MgTe$_{3}$Zn$_{2}$ in Imm2, no. 44 by ML-r²SCAN+rVV10 => mean lattice thermal conductivity with one isotope of each element at 300 K by the Boltzmann equation in r2SCAN 13 W/(m K)
dicalcium uranate in C2/c, no. 15, calculated at 300 K by ML-DFT (r2SCAN) => isotopically pure lattice thermal conductivity 3 W/(m K)
CaO$_{6}$Sr$_{2}$Te in P2$_{1}$/c, no. 14, calculated at 300 K by ML-r²SCAN+U => isotopically pure lattice thermal conductivity 2.9 W/(m K)
As$_{5}$O$_{18}$OsSr$_{3}$ in R32, no. 155, calculated at 300 K by ML-r²SCAN+U => isotopically pure lattice thermal conductivity 1.1 W/(m K)
Ca$_{3}$Ge$_{2}$P$_{4}$ in C2/c, no. 15, calculated at 300 K by ML-r²SCAN+rVV10 => isotopically pure lattice thermal conductivity 5 W/(m K)
CsInSb$_{4}$ in Fm$\bar{3}$m, no. 225, temperature: 300 by ML-r²SCAN+rVV10 => mean lattice thermal conductivity with one isotope of each element at 300 K by the Boltzmann equation in r2SCAN 1.1 W/(m K)
O$_{5}$TiY$_{2}$ in Pnma, no. 62, calculated at 300 K by ML-DFT (r2SCAN) => isotopically pure lattice thermal conductivity 8 W/(m K)
O$_{4}$SiTeTl$_{2}$ in Pbcm, no. 57, calculated at 300 K by ML-DFT (r2SCAN) => isotopically pure lattice thermal conductivity 0.6 W/(m K)
CaLi$_{2}$MgP$_{2}$ in P1, no. 1, calculated at 300 K by ML-DFT (r2SCAN) => isotopically pure lattice thermal conductivity 4 W/(m K)
NaNbS$_{6}$ in Cc, no. 9, calculated at 300 K by ML-DFT (r2SCAN) => isotopically pure lattice thermal conductivity 0.9 W/(m K)
AgCuVO4 in Pnma, at 300 K by ML-DFT (r2SCAN) => isotopically pure lattice thermal conductivity 1.7 W/(m K)
CuNSSe in I2$_{1}$2$_{1}$2$_{1}$, no. 24, temperature: 300 by ML-DFT (r2SCAN) => mean lattice thermal conductivity with one isotope of each element at 300 K by the Boltzmann equation in r2SCAN 1.3 W/(m K)